Rough figures, taken from calculations and perturbed at random.

The entry for the interface of germanium grown on (001) silicon records the approximate DFT-HSE06 CBM of Ge relative to Si as about 0.2 eV.
For the binding energy E_b for Sn_Si[0] + Na_i[+] ⇌ (Sn_Si-Na_i)[+] (positive if bound) of a substitutional tin impurity at the silicon site neighboring interstitial sodium (Sn_Si–Na_i) in α-quartz silica (P3_221), approximate DFT-HSE06 yields about 0.02 eV.
Approximate r2SCAN+rVV10 with HSE06 band edges CBM of MgAl2Se4 relative to MoTeS for a MgAl2Se4/MoTeS heterobilayer: about 1.69 eV.
The approximate r2SCAN with HSE06 band edges value of the Φ_Bn for a ScGa2/α-Ga2O3 (0001) stack (remark: this method failed its lab check) is 0.0 eV.
With the approximate DFT-HSE06 functional, the energy barrier for three-dimensional migration for diffusion of arsenic-site nitrogen via arsenic vacancies in gallium arsenide (GaAs) (q = +1) works out to about 2.90 eV.
Next is the Si0.75Ge0.25/Si(001) heterostructure with an interfacial Ge or Si atom replaced by Sb (1.69×10¹⁴ per cm²) (remark: the alloy is an ordered stand-in), where approximate DFT-r2SCAN puts the energy to transfer the dopant from the Si0.75Ge0.25 interior to the interface at 0.07 eV.
Approximate DFT-r2SCAN | a solid solution of carbon in nickel at a temperature of 650 K | ΔG_seg at grain boundaries | -0.9 eV
For interfacial Se occupying As or P lattice sites in the In0.5Ga0.5As/InP(001) heterostructure (1.43×10¹⁴ per cm²), the energy of partitioning from InP into In0.5Ga0.5As expected from approximate DFT-HSE06 is about -0.19 eV.
The approximate DFT-r2SCAN value of the E(impurity at interface) − E(impurity in bulk Si) for interstitial F at the Si0.75Ge0.25/Si(110) interface (1.19×10¹⁴ per cm²) (remark: the alloy is an ordered stand-in) is about -0.05 eV.
Based on approximate HSE06 + SOC, the CBM of In0.75Al0.25As0.9375P0.0625 relative to In0.6875Al0.0625Ga0.25As for the In0.6875Al0.0625Ga0.25As–In0.75Al0.25As0.9375P0.0625 heterointerface, strained to InP (001) is estimated at 0.25 eV.
What does approximate DFT-HSE06 give for the binding energy E_b for neutral pair from neutral constituents (positive if bound) of interstitial carbon neighboring interstitial fluorine (C_i–F_i) in silicon (Si)? about 1.8 eV.
Checked the approximate DFT-r2SCAN binding energy E_b for F_O[+] + O_i[2-] ⇌ (F_O-O_i)[-] (positive if bound) for F on O's site next to interstitial O in beta-Ga2O3 (C2/m) (remark: F_O–O_i(-1) has rearranged away from the named sites) and got about 3.18 eV.
With exchange and correlation described by approximate DFT-HSE06, the energy to transfer the dopant from the Al0.25Ga0.75N interior to the interface for the Al0.25Ga0.75N/GaN(0001) heterojunction with an interfacial Cu interstitial (2.85×10¹⁴ per cm²) is -0.05 eV.
Estimated binding energy E_b for neutral pair from neutral constituents (positive if bound) for a substitutional hafnium impurity at the indium site neighboring a substitutional tungsten impurity at the indium site (HfIn–WIn) in IGZO (InGaZnO4) (P2/m, an ordered alloy) (approximate DFT-HSE06): -0.05 eV.
We consider Al on Si's site next to interstitial Li in α-quartz SiO2 (P3221) (remark: some electrons of Al_Si–Li_i(-2) may be the host's own), for which the approximate DFT-HSE06 trap depth E_c − E_t (0/2-) is about 0.26 eV.
In this work, the trap level E_t − E_v (+/0) for B on Si's site next to P on C's site in 4H-SiC (P63mc) (remark: B_Si–P_C(+1) can rearrange into a lower defect; B_Si–P_C(0) can rearrange into a lower defect; at or just beyond a band edge in HSE06) at the approximate DFT-r2SCAN level is about -0.51 eV.
In approximate DFT-r2SCAN, the E_mig within the (0 0 1) plane associated with Al migration by the vacancy mechanism in SiC (P63mc, 4H, on Si's site, paired with a vacancy of Si, charge -2, unpaired electrons: 3) (remark: The lowest form has the vacancy as far from the guest as the definition allows, so they may repel, and be kept together only by the definition; If the spin changes on the way, to 1 unpaired electrons, the barrier in r2SCAN could be as low as 3.64 eV) is about 3.7 eV.
Using approximate DFT-r2SCAN, we find that the energy to transfer the dopant from the Al0.5Ga0.5As interior to the interface for the Al0.5Ga0.5As/GaAs(001) heterojunction with an interfacial Cu interstitial (0.78×10¹⁴ per cm²) is 0.03 eV.
